β-Al0.75In0.25GaO3/β-(Al0.75Ga0.25)2O3 heterojunction on a (−201) β-Al0.5In0.25Ga1.25O3 substrate
functional: an ML model of a dielectric-dependent hybrid with spin–orbit coupling
remark: this method failed a lab check
conduction-band offset (second layer minus the first layer): 0.6 eV

β-Al0.5In0.5GaO3/β-Al0.75Ga1.25O3 on β-Al0.5In0.25Ga1.25O3(001)
functional: an ML model of a dielectric-dependent hybrid with spin–orbit coupling
remark: this method failed a lab check
conduction-band offset (second layer minus the first layer): 0.6 eV

BaTiO3/Ba0.5Ca0.5TiO3 heterojunction on a (001) La0.5Y0.5Ga0.75In0.25O3 substrate
functional: an ML model of a dielectric-dependent hybrid with spin–orbit coupling
remark: this method failed a lab check
conduction-band offset (second layer minus the first layer): 0.1 eV

PbSnO3/BaZrO3 heterojunction on a (001) PrScO3 substrate
functional: an ML model of a dielectric-dependent hybrid with spin–orbit coupling
remark: this method failed a lab check
conduction-band offset (second layer minus the first layer): 1.4 eV

SrHfO3/SrHf0.75Sn0.25O3 heterojunction on a (001) KTaO3 substrate
functional: an ML model of a dielectric-dependent hybrid with spin–orbit coupling
remark: this method failed a lab check
conduction-band offset (second layer minus the first layer): 0.3 eV

K0.5Ag0.5TaO3/BaTiO3 on PbSnO3(001)
functional: an ML model of a dielectric-dependent hybrid with spin–orbit coupling
remark: this method failed a lab check
conduction-band offset (second layer minus the first layer): -0.3 eV

KNbO3/SrZr0.25Sn0.75O3 heterojunction on a (001) PbHfO3 substrate
functional: an ML model of a dielectric-dependent hybrid with spin–orbit coupling
remark: this method failed a lab check
conduction-band offset (second layer minus the first layer): 1.7 eV

CaTiO3/PbHfO3 on LaAlO3(001)
functional: an ML model of a dielectric-dependent hybrid with spin–orbit coupling
remark: this method failed a lab check
conduction-band offset (second layer minus the first layer): 0.1 eV

Ca0.5Pb0.5TiO3/LaAl0.5Sc0.5O3 on SrTiO3(001)
functional: an ML model of a dielectric-dependent hybrid with spin–orbit coupling
remark: this method failed a lab check
conduction-band offset (second layer minus the first layer): 2.7 eV

β-(Al0.75Ga0.25)2O3/β-(Al0.375Ga0.625)2O3 heterojunction on a (001) β-In0.25Ga1.75O3 substrate
functional: an ML model of a dielectric-dependent hybrid with spin–orbit coupling
remark: this method failed a lab check
conduction-band offset (second layer minus the first layer): -0.6 eV

β-(In0.125Ga0.875)2O3/β-AlIn0.5Ga0.5O3 heterojunction on a (010) β-Al1.5In0.25Ga0.25O3 substrate
functional: an ML model of a dielectric-dependent hybrid with spin–orbit coupling
remark: this method failed a lab check
conduction-band offset (second layer minus the first layer): 0.3 eV

Ba0.5Pb0.5Hf0.25Sn0.75O3/BaSnO3 heterojunction on a (001) PrScO3 substrate
functional: an ML model of a dielectric-dependent hybrid with spin–orbit coupling
remark: this method failed a lab check
conduction-band offset (second layer minus the first layer): -1.5 eV

BaTiO3/Ba0.5Pb0.5SnO3 heterojunction on a (001) LaScO3 substrate
functional: an ML model of a dielectric-dependent hybrid with spin–orbit coupling
remark: this method failed a lab check
conduction-band offset (second layer minus the first layer): -0.2 eV

β-(Al0.375Ga0.625)2O3/β-(Al0.75In0.25)2O3 heterojunction on a (−201) β-Al0.5Ga1.5O3 substrate
functional: an ML model of a dielectric-dependent hybrid with spin–orbit coupling
remark: this method failed a lab check
conduction-band offset (second layer minus the first layer): 0.3 eV

CaZrO3/CaTiO3 heterojunction on a (001) KNbO3 substrate
functional: an ML model of a dielectric-dependent hybrid with spin–orbit coupling
remark: this method failed a lab check
conduction-band offset (second layer minus the first layer): -1.9 eV

CaSnO3/Ba0.5Ca0.5GeO3 heterojunction on a (001) Ba0.5Sr0.5TiO3 substrate
functional: an ML model of a dielectric-dependent hybrid with spin–orbit coupling
remark: this method failed a lab check
conduction-band offset (second layer minus the first layer): -2.3 eV